Approximate values from a learned model (not first-principles results).

AlGaN (Al content 68.75%)/InAlN (In content 37.5%) interface, coherently strained to (10−10)-oriented AlN by ML-HSE06 with spin–orbit coupling (remark: this method failed a lab check) → CBM of the second layer relative to the first layer -1.24 eV
Sr₂AlSn₃ (Cm), neutral strontium monovacancy, Sr-rich regime by ML-DFT-r2SCAN → formation energy 2.27 eV
CdAl₄As₄Se (R3m), magnesium-on-aluminum substitution by ML-DFT-HSE06 (remark: further charges may be stable) → transition level ε(0/-1) measured from the VBM 0.13 eV
C12H8O2S (P21) by ML-DFT-r2SCAN → incompressibility 10.7 GPa
(011)-oriented ZnSO₄ surface (Pmn2₁) by ML-DFT-r2SCAN → E_surf 0.46 J m-2
La₅Ac₄Ga (P4/mmm) by ML-DFT-r2SCAN → Drude plasma energy ħΩ_p 3.08 eV
non-crystalline Sc₂O₃-doped HfO₂ (24.2 mol% Sc₂O₃) by ML-r2SCAN+rVV10 (remark: a learned potential made the glass) → energy of formation -3.77 eV per atom
Fm-3m K2Se(111) on Im-3m Nb(110) by ML-r2SCAN+rVV10 (remark: this method failed a lab check) → separation work 0.74 J m-2
CdZnGe2P4 (I-4), Cd and Zn on each other's sites, charge: 0 by ML-DFT-r2SCAN → site-exchange energy for two neighboring atoms -0.02 eV
C (P6₃/mmc), single indium impurity atom by ML-r2SCAN+rVV10 → enthalpy of dissolution of the solute from its elemental form 7.61 eV
CuSi₃P₃ (P2₁) by ML-DFT-r2SCAN → effective mass of electrons 0.47 m_e
Sr₂CaNbMn₆ (P2₁/c) by ML-DFT-HSE06 → estimated band gap 0.00 eV